Task: estimate the ML-r²SCAN result for BaRhSnGe (space group P4/nmm, no. 129).
Answer: intrinsic resistivity at 300 K 29.8 uOhm cm

Q: What does ML-r²SCAN give for Zn4PSeSBr (space group I-4, no. 82)?
A: The optical dielectric constant calculated with r2SCAN is 6.02.